Machine-learning estimates, not calculations

Fm-3m NbN(100) on Pm-3m MgAu(110) by ML-predicted r2SCAN+rVV10 → ideal work of separation 1.7 J/m^2
I4/mmm TiAl3(112) on Cmcm Fe3Al2Si4(010) by ML-predicted r2SCAN+rVV10 → ideal work of separation 2.7 J/m^2
F-43m AlSb (110)/F-43m BP (100) interface by ML-predicted r2SCAN+rVV10 → ideal work of separation 1.6 J/m^2
Fm-3m VN (100)/Pbca ZnAs (001) interface by ML-predicted r2SCAN+rVV10 (remark: this method failed a lab check: work of separation) → ideal work of separation 0.9 J/m^2
P6/mmm ZrB2 (11-20)/R-3m Ba2NF (10-14) interface by ML-predicted r2SCAN+rVV10 (remark: this method failed a lab check: work of separation) → ideal work of separation 1.5 J/m^2
Cmc21 Mg2PN3 (100)/Fm-3m Rb2O (111) interface by ML-predicted r2SCAN+rVV10 → ideal work of separation 0.5 J/m^2
P63/mmc Zn(0001) on P63/mmc PtSn(10-11) by ML-predicted r2SCAN+rVV10 → ideal work of separation 2.2 J/m^2
Pnma ZrGe (010)/Ibam Ba2ZnSb2 (010) interface by ML-predicted r2SCAN+rVV10 (remark: this method failed a lab check: work of separation) → ideal work of separation 0.9 J/m^2
film of Tl (0001) on V2C (110) (ζ-Fe2N structure) by ML-predicted r2SCAN+rVV10 (remark: this method has passed no lab check, and failed one on pairs that react) → ideal work of separation 2 J/m^2
Pm-3m RuAl (100)/Fm-3m LaTe (100) interface by ML-predicted r2SCAN+rVV10 → ideal work of separation 3.2 J/m^2
Cmcm SrSn (001)/Ccce AuSn4 (110) interface by ML-predicted r2SCAN+rVV10 → ideal work of separation 1.2 J/m^2
film of Al (001) on Ta2O5 (111) (B-type pentoxide structure) by ML-predicted r2SCAN+rVV10 (remark: this method failed a lab check: a work of adhesion's change between two substrates) → ideal work of separation 1 J/m^2